Machine-learning estimates, not calculations

ML-predicted HSE06 predicts that a complex of Cd on the B site and Mn at a B site in bulk hexagonal BN has a stabilization energy of the pair in Cd_B(0) + Mn_B(0) → Cd_B–Mn_B(0) of 1.59 eV.
ML-estimated HSE06 predicts that Ge on Hf's site next to interstitial O in Hf0.5Zr0.5O2 in hafnia's polar orthorhombic form, with Hf and Zr in alternate (001) planes (remark: shallow levels aren't counted) has a -2/-4 thermodynamic level (from VBM) of 4.38 eV.
estimated HSE06 predicts that Zn at an Y site beside N on the O site in bixbyite Y2O3 (remark: shallow levels aren't counted) has a +4/+3 ionization level above the VBM of 0.3 eV.
ML-predicted HSE06 gives Re in place of one W atom next to a Se atom occupying a S site in 2H-WS2 in P63/mmc a stabilization energy of the pair in Re_W(+1) + Se_S(0) → Re_W–Se_S(+1) of -0.11 eV.
ML-estimated HSE06 predicts that substitutional Se on the O site in the first coordination shell of an empty O lattice site in rock-salt MgO has a binding energy with pair and constituents neutral of 0.45 eV.
estimated r2SCAN gives Mn in interstitial configuration carrying total charge +1 in SiC in P63mc (4H) an energy barrier for diffusion (excluding formation) of 3.27 eV.
estimated r2SCAN gives Cu migration by the vacancy mechanism in CoSi2 in Fm-3m (fluorite-type, on Si's site, paired with a vacancy of Si) an energy barrier for diffusion (excluding formation) of 1.71 eV.
estimated HSE06 gives Be on Hf's site next to interstitial Ni in polar orthorhombic HfO2 in Pca21 (remark: shallow levels aren't counted) a -1/-2 level, VBM-referenced of 3.89 eV.